Estimated by a model fitted to DFT

{"compound": "film of Pm3̄m TbZn (110) on P3̄m1 CaZn₂As₂ (0001)", "method": "estimated r2SCAN+rVV10", "remark": "this method failed a lab check: work of separation", "work of separation W_sep [J/m^2]": 1.73}
{"compound": "interface between La (111) and Nb₂C (011̄1) (anti-CdI2 type)", "method": "estimated r2SCAN+rVV10", "remark": "this method has passed no lab check, and failed one on pairs that react", "work of separation W_sep [J/m^2]": 2.67}
{"compound": "film of Fm3̄m PbS (100) on Cmcm Sr₃Sn₂O₇ (100)", "method": "estimated r2SCAN+rVV10", "work of separation W_sep [J/m^2]": 1.15}
{"compound": "film of P4₂/mnm RuO₂ (101) on R3̄m Ti₈C₅ (0001)", "method": "estimated r2SCAN+rVV10", "work of separation W_sep [J/m^2]": 5.99}
{"compound": "P42/mnm IrO2(110) on I4/mmm WSi2(101)", "method": "estimated r2SCAN+rVV10", "work of separation W_sep [J/m^2]": 2.98}
{"compound": "film of I4̄2m Cu₂ZnGeSe₄ (001) on C2/c Ba₂ZnO₃ (001)", "method": "estimated r2SCAN+rVV10", "work of separation W_sep [J/m^2]": 0.77}
{"compound": "film of P3̄m1 Ag₂F (011̄1) on F4̄3m TaRuSb (110)", "method": "estimated r2SCAN+rVV10", "remark": "this method failed a lab check: work of separation", "work of separation W_sep [J/m^2]": 2.23}
{"compound": "I4/mmm Sr4As2O(001) on R3m InSe(0001)", "method": "estimated r2SCAN+rVV10", "work of separation W_sep [J/m^2]": 0.43}
{"compound": "film of Fd3̄m ScNi₂ (111) on Immm Sr₂PdO₃ (001)", "method": "estimated r2SCAN+rVV10", "remark": "this method failed a lab check: work of separation", "work of separation W_sep [J/m^2]": 1.96}
{"compound": "P-6m2 MoP(10-10) on I-42d CuGaS2(101)", "method": "estimated r2SCAN+rVV10", "remark": "this method failed a lab check: work of separation", "work of separation W_sep [J/m^2]": 0.95}
{"compound": "film of R3̄m KNdTe₂ (101̄4) on Pnnm RuSb₂ (110)", "method": "estimated r2SCAN+rVV10", "work of separation W_sep [J/m^2]": 0.52}
{"compound": "film of Fm3̄m CrN (100) on Pnma LaFeO₃ (100)", "method": "estimated r2SCAN+rVV10", "work of separation W_sep [J/m^2]": 1.54}
{"compound": "film of R3̄m RbHoSe₂ (112̄0) on R3̄m RbDyS₂ (0001)", "method": "estimated r2SCAN+rVV10", "work of separation W_sep [J/m^2]": 0.27}
{"compound": "I4/mmm Pr2O2Te(101) on Fm-3m Rb2O(111)", "method": "estimated r2SCAN+rVV10", "work of separation W_sep [J/m^2]": 0.93}
{"compound": "film of F4̄3m AlSb (100) on Pbcn Rh₂S₃ (100)", "method": "estimated r2SCAN+rVV10", "work of separation W_sep [J/m^2]": 1.97}
{"compound": "film of Pm3̄m NbO (110) on Cmcm CaPtO₃ (110)", "method": "estimated r2SCAN+rVV10", "remark": "this method failed a lab check: work of separation", "work of separation W_sep [J/m^2]": 3.95}
{"compound": "film of Pm3̄m SrTl (110) on Pm3̄m SrMg (100)", "method": "estimated r2SCAN+rVV10", "work of separation W_sep [J/m^2]": 1.22}
{"compound": "Pm-3m YPt3(111) on P6322 BaAl2O4(0001)", "method": "estimated r2SCAN+rVV10", "remark": "this method failed a lab check: work of separation", "work of separation W_sep [J/m^2]": 1.83}
{"compound": "film of P6₃/mmc MnBi (101̄0) on Fm3̄m Co (100)", "method": "estimated r2SCAN+rVV10", "work of separation W_sep [J/m^2]": 2.6}
{"compound": "I4/mmm In(001) on Pbcn V2C(111)", "method": "estimated r2SCAN+rVV10", "work of separation W_sep [J/m^2]": 2.48}
{"compound": "film of Pm3̄m ZrRh₃ (111) on P4₂/mnm SnO₂ (101)", "method": "estimated r2SCAN+rVV10", "remark": "this method failed a lab check: work of separation", "work of separation W_sep [J/m^2]": 2.93}
{"compound": "film of P6₃/mmc Sc₂O₂S (0001) on R3̄m Ba₃P₂O₈ (0001)", "method": "estimated r2SCAN+rVV10", "work of separation W_sep [J/m^2]": 0.4}
{"compound": "film of P3̄m1 Ti₂O (011̄1) on P6₃/mmc Ti (101̄1)", "method": "estimated r2SCAN+rVV10", "work of separation W_sep [J/m^2]": 4.31}
{"compound": "film of I4₁md NbP (001) on P4₂/nmc Nb₄O₅ (101)", "method": "estimated r2SCAN+rVV10", "work of separation W_sep [J/m^2]": 3.18}
{"compound": "film of C2/m TaSb₂ (001) on P2₁3 CoSi (110)", "method": "estimated r2SCAN+rVV10", "work of separation W_sep [J/m^2]": 3.02}
{"compound": "film of Pnnm PtGe₂ (110) on Pm3̄m HoRh (111)", "method": "estimated r2SCAN+rVV10", "work of separation W_sep [J/m^2]": 3.14}
{"compound": "film of I4₁/amd Zr₉S₂ (001) on Im3̄m W (100)", "method": "estimated r2SCAN+rVV10", "work of separation W_sep [J/m^2]": 5.79}
{"compound": "film of Pnma IrSi (011) on Pm3̄m K₃OI (100)", "method": "estimated r2SCAN+rVV10", "remark": "this method failed a lab check: work of separation", "work of separation W_sep [J/m^2]": 2.21}
{"compound": "interface between Pt (001) and NiSi (011) (MnP type)", "method": "estimated r2SCAN+rVV10", "remark": "this method has passed no lab check, and failed one on pairs that react", "work of separation W_sep [J/m^2]": 4.41}
{"compound": "I4/mmm In(110) on Cmcm SnSe(010)", "method": "estimated r2SCAN+rVV10", "remark": "this method failed a lab check: work of separation", "work of separation W_sep [J/m^2]": 0.54}
{"compound": "film of F4̄3m BAs (111)B on I4₁22 CdAs₂ (110)", "method": "estimated r2SCAN+rVV10", "work of separation W_sep [J/m^2]": 0.81}
{"compound": "film of Pm3̄m TiRu (110) on P2₁/m HfS₃ (001)", "method": "estimated r2SCAN+rVV10", "remark": "this method failed a lab check: work of separation", "work of separation W_sep [J/m^2]": 2.27}